Estimates, from a fitted model

# ML-estimated elastic constant C12 [GPa]; ML-estimated bulk modulus B [gigapascals]
Co0.7Ni0.3 = 160 190
AgCaF3 = 51 70
V0.04Nb0.96 (P63/mmc, #194) = 130 170
Ag0.99Cu0.01 = 90 100
Fe0.76Ni0.24 = 120 130
Ag0.9Au0.1 = 90 110
Nb0.3Si0.7 = 77 190
Mn0.14Fe0.86 = 110 140
Ca2AsBr = 22 36
Sc0.06La1.94O3 = 100 110
Ce3Mg2Ga = 27 41
WAl = 150 210
AlAs0.94Sb0.06 = 56 73
Er10RuSi3 = 42 66
Ca2.99Co0.01Fe1.96Al0.04Ge3O12 = 90 140
Cr0.3W0.7 (Im-3m) = 180 280